All values below are estimates from a machine-learned model of what the named method would give, not calculations or measurements. Some random noise has been added.

The ML-estimated r2SCAN result for the relaxed interfacial work of separation of Ag(001) on ζ-Fe2N-type W2C(111) with 3.1 N atoms per square nanometre between them (remark: not checked against measurements) is about 1.18 J/m².
Within ML-estimated r2SCAN, the relaxed work of separation (impurity left on the energetically preferred surface) for the Ta(110)/BaO-ended BaTiO3(001) (cubic perovskite structure) interface with S at 8.4 atoms per nm² (remark: not checked against measurements) comes to 0.5 J/m2.
ML-estimated r2SCAN predicts the interface segregation energy (lowest-energy interface site minus semiconductor bulk site) for an interstitial S atom in the interfacial region of TiN/Ge(001) (remark: an idealized interface) to be -4.6 eV.
Within the ML-estimated r2SCAN approximation, the interfacial segregation energy (energy at the preferred interface site, taking the semiconductor interior as zero) for Si substituting for Ge at the La5Si3 (relaxed from COD 1531377)/Ge(111) interface (remark: an idealized interface) takes the value about 0.2 eV.
ML-estimated HSE06 puts the neutral binding energy (referenced to the two isolated neutral defects, positive if pairing is favoured) for one S atom in place of a host O atom next to interstitial S in θ-Al2O3 at about -0.7 eV.
The binding energy (energy released when two neutral defects form a neutral pair) that ML-estimated HSE06 assigns to the nearest-neighbour configuration of Ca on a host lattice site and a substitutional Y atom in Ge (Fd-3m) is 2.2 eV.
For a defect pair in bixbyite Sc2O3 with Cl substituting for O next to an extra Ag atom between lattice sites (remark: all defects neutral), the defect-pair binding energy at the ML-estimated HSE06 level of theory is -0.45 eV.
Here the relaxed film-substrate work of separation for Au(111) on B-ended aluminium diboride-type TiB2(0001) with 1.8 atoms/nm² of C trapped beneath the film (remark: not checked against measurements) is given by ML-estimated r2SCAN as 1.66 J/m2.
Note on the nearest-neighbour pair of interstitial Nb and the H_O substitutional defect in rock-salt MgO: binding energy (cost of moving the two defects far apart, all species neutral) with ML-estimated HSE06 is about 3.99 eV.
Density functional theory with ML-estimated HSE06 puts the pair binding energy (neutral charge states, negative if unbound) for polar orthorhombic HfO2 with an interstitial Ti atom sitting right next to the Ti-on-Hf substitution at 2.0 eV.
If you need the relaxed film-substrate work of separation for an overlayer of TiN(001) on Al2O3(0001) (corundum structure) with H at 0.21 monolayer coverage at the buried interface (remark: not checked against measurements), ML-estimated r2SCAN gives about 0.09 J/m².
The short answer is that the ML-estimated r2SCAN interfacial dopant segregation energy for an interstitial Hf atom sitting between the Nb film and the Si(110) surface (remark: an idealized interface) is -2.67 eV.
